Machine-learning estimates, not calculations

| compound | functional | remark | result |
|---|---|---|---|
| tetragonal WSi₂(110)/tetragonal CoSn₂(110) | ML-estimated r2SCAN+rVV10 | - | work of interfacial separation 2.3 J m⁻² |
| Pd(001)–V-terminated V₂AlC(0001) interface | ML-estimated r2SCAN+rVV10 | this method has passed no lab check, and failed one on pairs that react | work of separation (WoS) 5.2 J m⁻² |
| R-3c LaCuO3(10-14) on P63/mmc Ti2GaC(0001) | ML-estimated r2SCAN+rVV10 | - | work of interfacial separation 7.6 J m⁻² |
| cubic LaTe(100)/cubic MgAu(110) | ML-estimated r2SCAN+rVV10 | - | work of interfacial separation 1.3 J m⁻² |